Estimates from a network trained on simulations (not first-principles results):

Crystal	Symmetry	Case	Method	Result
TeCl	C2/m	-	ML-r2SCAN+rVV10	hole effective mass m<sub>h</sub>* 0.9 mₑ
Na2Tl2H3PdF11	I4mm	-	ML-r²SCAN	hole effective mass m<sub>h</sub>* 6 mₑ
SrMgCoF<sub>6</sub>	P-31c	-	ML-r2SCAN+U	hole effective mass m<sub>h</sub>* 38 mₑ
InGa<sub>3</sub>P<sub>2</sub>S<sub>2</sub>	Pmc2<sub>1</sub>	carriers: holes	ML-HSE06 with spin-orbit coupling where it matters, averaged at 300 K, over all directions	average hole effective mass (HSE06) 0.7 mₑ
HgBe<sub>4</sub>Te<sub>4</sub>Se	R3m	-	ML-r²SCAN	hole effective mass m<sub>h</sub>* 0.5 mₑ
K2Ca5Sc3IO14	C2/c	-	ML-r²SCAN	hole effective mass m<sub>h</sub>* 5 mₑ
DySI	P4/nmm	-	ML-r2SCAN+rVV10	hole effective mass m<sub>h</sub>* 0.8 mₑ
RaBaHfSnO<sub>6</sub>	F-43m	-	ML-r²SCAN	hole effective mass m<sub>h</sub>* 2.2 mₑ
MgZr(AsO<sub>4</sub>)<sub>2</sub>	C2/m	-	ML-r²SCAN	hole effective mass m<sub>h</sub>* 2.7 mₑ
Y3GaPtSe7	P-4m2	-	ML-r2SCAN+rVV10	hole effective mass m<sub>h</sub>* 1.3 mₑ
Y<sub>3</sub>Hf<sub>3</sub>N<sub>7</sub>	P4<sub>2</sub>/mmc	-	ML-r²SCAN	hole effective mass m<sub>h</sub>* 0.7 mₑ
C32H37BrO5	P1	-	ML-r2SCAN+rVV10	hole effective mass m<sub>h</sub>* 17 mₑ
V<sub>8</sub>NiSe<sub>3</sub>O<sub>18</sub>	Pnma	-	ML-r2SCAN+U	hole effective mass m<sub>h</sub>* 8 mₑ
NaBaAgSiO<sub>4</sub>	P-42c	-	ML-r²SCAN	hole effective mass m<sub>h</sub>* 1.7 mₑ
FeInF4	P1	-	ML-r²SCAN	hole effective mass m<sub>h</sub>* 3.1 mₑ
AgScS<sub>2</sub>	P6<sub>3</sub>/mmc	-	ML-r²SCAN	hole effective mass m<sub>h</sub>* 0.8 mₑ
K2Mg3SiAs4	C222	-	ML-r2SCAN+rVV10	hole effective mass m<sub>h</sub>* 0.8 mₑ
Cs<sub>2</sub>TlAlF<sub>6</sub>	Fm-3m	-	ML-r²SCAN	hole effective mass m<sub>h</sub>* 2.1 mₑ
Li<sub>3</sub>PaZn<sub>3</sub>As<sub>2</sub>O<sub>12</sub>	R3	-	ML-r²SCAN	hole effective mass m<sub>h</sub>* 4 mₑ
MgBe<sub>4</sub>CdS<sub>6</sub>	Cc	-	ML-r2SCAN+rVV10	hole effective mass m<sub>h</sub>* 1.0 mₑ
Gd(SO<sub>4</sub>)(OK)	P2<sub>1</sub>/c	-	ML-r²SCAN	hole effective mass m<sub>h</sub>* 11 mₑ
Mn6H5NO2S3	P21/c	-	ML-r2SCAN+rVV10	hole effective mass m<sub>h</sub>* 5 mₑ
Fe<sub>3</sub>Ti<sub>2</sub>NO<sub>9</sub>	P2<sub>1</sub>/m	-	ML-r2SCAN+U	hole effective mass m<sub>h</sub>* 12 mₑ
Zn<sub>5</sub>Sn<sub>2</sub>Si<sub>3</sub>N<sub>10</sub>	I-4	-	ML-r2SCAN+rVV10	hole effective mass m<sub>h</sub>* 1.5 mₑ
BaMg<sub>2</sub>Ni<sub>6</sub>Sn<sub>3</sub>F<sub>24</sub>	C2/c	-	ML-r²SCAN	hole effective mass m<sub>h</sub>* 9 mₑ
Li<sub>3</sub>LuBr<sub>6</sub>	C2	-	ML-r2SCAN+rVV10	hole effective mass m<sub>h</sub>* 1.9 mₑ
CsNiInCl<sub>6</sub>	P312	-	ML-r2SCAN+U+rVV10	hole effective mass m<sub>h</sub>* 10 mₑ
Sr<sub>6</sub>BiSb<sub>2</sub>P	Aea2	-	ML-r2SCAN+rVV10	hole effective mass m<sub>h</sub>* 0.9 mₑ
C<sub>10</sub>H<sub>12</sub>N<sub>2</sub>O<sub>4</sub>S	P-1	-	ML-r2SCAN+rVV10	hole effective mass m<sub>h</sub>* 9 mₑ
CsRbCeAg<sub>2</sub>Se<sub>4</sub>	C2/m	-	ML-r2SCAN+rVV10	hole effective mass m<sub>h</sub>* 1.2 mₑ
BaInAlSe<sub>4</sub>	P4/nbm	-	ML-r2SCAN+rVV10	hole effective mass m<sub>h</sub>* 1.1 mₑ
Nb<sub>2</sub>RuPdSn<sub>2</sub>	I-42d	-	ML-r²SCAN	hole effective mass m<sub>h</sub>* 1.0 mₑ